Predictions of a model fitted to DFT for known or invented materials

When the (110) facet of intermetallic FeRh3 (space group Pm-3m, cubic) is calculated with ML-DFT-r2SCAN, the average surface stress (fxx + fyy)/2 (positive in tension) is 1.9 N/m. When sodium lead indium selenide (NaPb7In8Se16) (space group I-4, tetragonal) is calculated with ML-HSEsol, the atomic volume is 28 Å^3/atom. When bismuth zirconium tantalum oxide (BiZrTaO6) (space group P-31c, trigonal) is calculated with ML-r²SCAN shifted to the HSE06 gap, the photon energy at which the direct absorption coefficient reaches 1 μm⁻¹ is 4.1 eV. We ran ML-r²SCAN+rVV10 shifted to the HSE06 gap on C14H17IO3 (space group P-1, triclinic) and found that its direct optical absorption coefficient α at λ = 589 nm is 0 per μm. When calcium zirconium copper oxide (CaZr2CuO7) (space group P-1, triclinic) is calculated with ML-r²SCAN shifted to the HSE06 gap, the refractive-index anisotropy at 589 nm is 0.8. We ran ML-DFT-r2SCAN on intermetallic Cr2Zn3Ga (space group P4132, cubic) and found that its crystal binding energy relative to isolated atoms is 2.4 eV atom⁻¹. When intermetallic Y3Pb4Al2 (space group C2/m, monoclinic) is calculated with ML-DFT-r2SCAN, the ρλ along the most favorable axis is 22 ×10⁻¹⁶ Ω m². When ZnFe3Co2As6O21 (space group P21/c) is calculated with ML-r²SCAN+U, the energetic preference for ferromagnetism over the lowest-lying alternative ordering is -10 meV per magnetic atom. We ran ML-r²SCAN shifted to the HSE06 gap + SOC on yttrium fluoride carbonate (space group P-62m, hexagonal) and found that its limiting efficiency of a 0.5-micrometre-thick solar cell based on the direct absorption spectrum is 0 %. When NiIr5In6 (space group P2/m) is calculated with ML-DFT-r2SCAN, the R at λ = 450 nm is 42 %. When Sr8Mg3ZnO12F4 (space group P1) is calculated with ML-r²SCAN+U shifted to the HSE06 gap, the photon energy at which the direct absorption coefficient reaches 1 μm⁻¹ is 4.4 eV. When HfTiO4 (space group P2/c) (at 300 K) is calculated with ML-DFT-r2SCAN, the phonon frequency below which 50% of the heat is carried is 78 cm⁻¹. When W2Zn3O2(LaO3)2(SeO3)2 (space group Cmc21) is calculated with ML-r²SCAN+rVV10, the longitudinal wave speed cL is 4.7 km s⁻¹. When Ba2ClCsS4Sn (space group I4/mcm, tetragonal) is calculated with ML-r²SCAN+rVV10, the electron effective mass in the ab plane is 0.7 m_e. When Al3In3O26Os2Te3 (space group P321, trigonal) is calculated with ML-r²SCAN + SOC, the spin splitting ΔCB is 2 meV. When GeN5NbY2 (space group Cm, monoclinic) is calculated with ML-DFT-r2SCAN, the absolute infrared intensity of the most intense band is 2442 km/mol.